Estimates, from a fitted model

# ML-estimated resistivity ρ [μΩ cm]; ML-estimated highest phonon frequency [meV]; ML-estimated heat of formation [eV/atom]; ML-estimated bulk modulus B [GPa]; ML-estimated temperature of fusion [K]
YNi2Ge2 | 38.2, 34, -0.70, 120, 1676
YCuGe2 | 45.9, 30, -0.61, 90, 1264
Ir2PB2 (Cmmm) | 78, 110, -0.35, 240, 1585
Zr4Zn2O (Fd-3m) | 117, 57, -1.1, 130, 1739
V4TaSi3 | 82, 63, -0.61, 200, 2342
Na5Ca3N (Pnma) | 10.9, 40, -0.28, 16, 702
V5Si3B | 85, 79, -0.64, 200, 2203
CuNi0.96Pt0.04In | 15.1, 31, -0.14, 120, 1091
Cr4GaN3 | 131, 77, -0.52, 210, 1802
LaRu2Se2 | 139, 31, -0.9, 100, 1697
YRuBi (F-43m) | 100, 26, -0.54, 110, 1686
TmFe2Ge1.98P0.02 | 266, 39, -0.50, 110, 1613
CuCo2Se4 | 272, 35, -0.38, 100, 1118
Nd2P | 124, 29, -1.2, 67, 1960
Al0.8Zn0.2 | 6.8, 38, -0.03, 75, 791
Ta5Te8 (C2/m) | 256, 28, -0.43, 42, 1653
CeNi3Si | 87, 45, -0.63, 120, 1464
SmFe2Sn2 | 231, 29, -0.34, 76, 1450
zirconium monogermanide (ZrGe) | 74, 33, -0.9, 130, 2258
Ir2K8S (P42/mnm) | 41.9, 27, -0.21, 10, 673
GdGe6Mo6 | 117, 41, -0.32, 180, 1877
NdPdGa | 95, 24, -0.9, 90, 1391
iron monoantimonide (FeSb) | 265, 32, -0.08, 80, 1295
Nb0.47Ta0.53 | 16.4, 24, -0.05, 180, 2889